Surrogate-model predictions

compound	functional	remark	result
LiF(100) (Fm-3m) with a Pb(100) (Fm-3m) overlayer	surrogate r2SCAN+rVV10	this method failed a lab check: work of separation	separation work 0.24 J m⁻²
Ru(10-10) (P6₃/mmc) with an Ir₃Si₄(100) (Pnma) overlayer	surrogate r2SCAN+rVV10	-	separation work 4.59 J m⁻²
IrP₃(100) (Im-3) with a SrHfO₃(010) (Pnma) overlayer	surrogate r2SCAN+rVV10	-	separation work 1.32 J m⁻²
P42/mnm SnO2(100) on Pa-3 MgSe2(110)	surrogate r2SCAN+rVV10	-	separation work 0.98 J m⁻²
ThRh₃(111) (Pm-3m) with a LiZn(100) (Fd-3m) overlayer	surrogate r2SCAN+rVV10	-	separation work 2.62 J m⁻²
ZnAl₂O₄(001) with a Ce(001) overlayer	surrogate r2SCAN+rVV10	this method failed a lab check: a work of adhesion's change between two substrates	ideal work of separation (W_sep) 1.79 J m⁻²
Y₂C(10-14) (R-3m) with an IrSi(011) (Pnma) overlayer	surrogate r2SCAN+rVV10	-	separation work 3.14 J m⁻²
P63/mmc Ti2AlN(10-10) on I-42d CuInSe2(101)	surrogate r2SCAN+rVV10	this method failed a lab check: work of separation	separation work 1.35 J m⁻²
Imm2 Cu2GeTe3(010) on P63/mmc Nb2GaC(0001)	surrogate r2SCAN+rVV10	-	separation work 2.86 J m⁻²
CaTiO₃(100) (Pnma) with a TaAs(103) (I4₁md) overlayer	surrogate r2SCAN+rVV10	this method failed a lab check: work of separation	separation work 0.9 J m⁻²
Al(110) (Fm-3m) with a Mo₃Ge(100) (Pm-3n) overlayer	surrogate r2SCAN+rVV10	-	separation work 3.92 J m⁻²
CsN₃(110) (I4/mcm) with a CdS(10-10) (P6₃mc) overlayer	surrogate r2SCAN+rVV10	-	separation work 0.12 J m⁻²
NiSi(011) (Pnma) with a Co(111) (Fm-3m) overlayer	surrogate r2SCAN+rVV10	-	separation work 3.4 J m⁻²
AlInN₂(100) (Pmc2₁) [wurtzite (11-20)] with a La₂BiO₂(101) (I4/mmm) overlayer	surrogate r2SCAN+rVV10	this method failed a lab check: work of separation	separation work 1.8 J m⁻²
IrO₂(110) (P4₂/mnm) with an YPo(100) (Fm-3m) overlayer	surrogate r2SCAN+rVV10	-	separation work 3.56 J m⁻²
BaSnF₆(01-12) (R-3) with a SiO₂(001) (P4₁2₁2) overlayer	surrogate r2SCAN+rVV10	-	separation work 2.15 J m⁻²
Fm-3m Cs2TeCl6(100) on I41/a SrMoO4(001)	surrogate r2SCAN+rVV10	-	separation work 0.23 J m⁻²
P-6m2 MoP(10-10) on Fm-3m Yb(111)	surrogate r2SCAN+rVV10	-	separation work 3.14 J m⁻²
GaPO₄(0001) (P3₁21) with a MgPdF₆(0001) (R-3) overlayer	surrogate r2SCAN+rVV10	-	separation work 1.74 J m⁻²
Fd-3m LaMg2(111) on Pnma LaGaO3(110)	surrogate r2SCAN+rVV10	this method failed a lab check: work of separation	separation work 2.03 J m⁻²
AuZn(110) (Pm-3m) with a Ta(110) (Im-3m) overlayer	surrogate r2SCAN+rVV10	-	separation work 3.68 J m⁻²
FeF₂(101) (P4₂/mnm) with a Te₂SO₇(110) (Pmn2₁) overlayer	surrogate r2SCAN+rVV10	-	separation work 0.86 J m⁻²
Cu₃Au(110) (Pm-3m) with a VN(100) (Fm-3m) overlayer	surrogate r2SCAN+rVV10	-	separation work 1.95 J m⁻²
Cu₃Al(100) (Pmmn) with a Ti₃Se₄(10-10) (P6₃/m) overlayer	surrogate r2SCAN+rVV10	-	separation work 1.41 J m⁻²
NiF₂(110) (P4₂/mnm) with a TaN(11-20) (P-62m) overlayer	surrogate r2SCAN+rVV10	this method failed a lab check: work of separation	separation work 0.58 J m⁻²
NaInSe₂(10-11) (R-3m) with a VTc(111) (Pm-3m) overlayer	surrogate r2SCAN+rVV10	this method failed a lab check: work of separation	separation work 2.24 J m⁻²
P63/mmc Tb(0001) on P63/mmc K3Bi(10-10)	surrogate r2SCAN+rVV10	this method failed a lab check: work of separation	separation work 0.74 J m⁻²
Ga₂O₃(10-11) (R-3c) with a SrSe(100) (Fm-3m) overlayer	surrogate r2SCAN+rVV10	-	separation work 1.43 J m⁻²
Ni(110) (Fm-3m) with a Ti(10-10) (P6₃/mmc) overlayer	surrogate r2SCAN+rVV10	-	separation work 5.68 J m⁻²
Zr₃Al₃C₅(0001) (P6₃/mmc) with an Ag₂F(10-10) (P-3m1) overlayer	surrogate r2SCAN+rVV10	-	separation work 3.29 J m⁻²
Sb₂Se₃(101) (Pnma) with a Zr₅Si₃(10-10) (P6₃/mcm) overlayer	surrogate r2SCAN+rVV10	this method failed a lab check: work of separation	separation work 2.69 J m⁻²
P4/mmm NbIr(110) on I-4 Cu2ZnSnSe4(100)	surrogate r2SCAN+rVV10	this method failed a lab check: work of separation	separation work 2.87 J m⁻²